These calculated values have been blurred a little, so none is exact.

[approximate r²SCAN] The Em (3D, upper bound) for phosphorus hopping between interstitial positions in aluminium oxide (C2/m, θ-phase, 5+ charge state) (remark: r2SCAN's barrier changed by +0.41 eV from the smaller supercell to the larger, so it may not be converged in the cell's size; In r2SCAN a form with the displaced host atom further from the guest, or the host further rearranged, lies up to 0.6 eV below the lowest compact form) is about 3.82 eV.
As for nitrogen hopping between interstitial positions in tungsten diselenide (P63/mmc, bulk 2H, neutral charge state, unpaired electrons: 1), the Em (3D, upper bound) with approximate r²SCAN comes out at about 3.10 eV.
Evaluating the upper bound on the migration barrier in the (0 0 1) plane for V_Ga-mediated Hf_Ga diffusion in gallia (C2/m, β-phase, 2- charge state) (remark: r2SCAN's barrier changed by -0.35 eV from the smaller supercell to the larger, so it may not be converged in the cell's size) with approximate r²SCAN gives about 3.81 eV.
Approximate r²SCAN predicts the Em (3D, upper bound) for V_Ta-mediated Ru_Ta diffusion in tantalum mononitride (P-6m2, WC-type) (remark: 2 of the search's elastic bands or relaxations gave no result, which could hide a lower path) to be 5.16 eV.
At the approximate r²SCAN level, the Em (3D, upper bound) for sulfur hopping between interstitial positions in hafnium dioxide (Pca21, polar orthorhombic, 2+ charge state) is 1.60 eV.
